Output of a DFT surrogate for real and hypothetical materials (not simulated directly).

We ran ML-DFT-r2SCAN on HfPd7Zr2 intermetallic (I4/mmm) and found that its plasma energy ħω_p is 3.8 eV. When a (130)-oriented surface of calcium hafnium selenide CaHfSe3 (Cmcm) is calculated with ML-RPBE, the ΔE_S (RPBE) is 0.1 eV. When Ca3SrPt4 intermetallic (I4/mmm) is calculated with ML-DFT-r2SCAN, the bulk modulus B is 73 GPa. When the yttrium scandate/calcium stannate interface grown on Ba0.5Pb0.5TiO3(001) is calculated with an ML model of a dielectric-dependent hybrid + spin-orbit coupling (remark: this method failed a lab check), the valence band offset ΔEv (positive if lower in CaSnO3) is 0.9 eV. When vanadium dihydride/silicon(001), with interfacial Sn is calculated with ML-r²SCAN with HSE06 band edges (remark: this method failed a lab check), the electron injection barrier is 0.4 eV. When the LuBrCl2(001) surface (C2/m) is calculated with ML-r²SCAN+rVV10, the valence band maximum below the vacuum level is 8.0 eV. We ran ML-DFT-r2SCAN on CdGa2Te4 (cadmium gallium telluride) (I-4) and found that its bulk modulus B is 30 GPa. When amorphous Bi51Nb49 oxide is calculated with ML-DFT-r2SCAN (remark: a learned potential made the glass), the total dielectric constant (electronic + ionic) is 28. When F and Pd on each other's sites in PdF2 (P42/mnm) (charge: 0) is calculated with ML-DFT-r2SCAN, the energy cost of swapping two nearby atoms is 4.7 eV. We ran ML-DFT-r2SCAN on the KVO2(SO4)·Li2O(10-3) surface (P21/c) and found that its valence band maximum below the vacuum level is 6.7 eV. We ran ML-DFT-r2SCAN on CaPdMg (Pnma) and found that its modulus of rigidity (G) is 24 GPa. When vanadium incorporated on the Ge sublattice in GeTe (germanium telluride) (R3m) is calculated with ML-DFT-HSE06 (remark: further charges may be stable), the ε(1+/0) − Ev is 0.0 eV. We ran ML-r²SCAN+rVV10 on the sodium chloride (110)/nickel(001) interface (remark: this method failed a lab check) and found that its interface separation energy is 0.7 J m⁻². When Hf3P2S2 (Cmmm) is calculated with ML-DFT-HSE06, the predicted band gap Eg is 0.0 eV. When the BiGaO3(001) (Pcca)/hexaindium heptasulfide (100) (P21/m) interface is calculated with ML-r²SCAN+rVV10 (remark: this method failed a lab check), the work of separation per unit area is 0.8 J m⁻². When a silver(100) contact to 1L WSi2N4 is calculated with ML-r²SCAN+rVV10, the ideal work of separation (unrelaxed) is 0.4 J m⁻².